# Surrogate-model predictions for real and hypothetical materials

When fcc Rh(110) on monoclinic ZnSiO3(010) is calculated with ML-r2SCAN+rVV10 with HSE06 band edges (remark: this method failed a lab check), the n-type SBH is 2.09 eV. We ran ML-r2SCAN on Sr6GeO8 (Fm-3m) and found that its shear elastic modulus is 55 GPa. We ran ML-r2SCAN+rVV10 on Ba3HgIn (Pmc21) and found that its predicted energy gap is 0.00 eV. When non-crystalline S-Ge-As (33 at.% Ge and 12 at.% As, balance S) is calculated with ML-r2SCAN+D3 (remark: a learned potential made the glass), the formation energy per atom (ΔEf) is -0.19 eV/atom.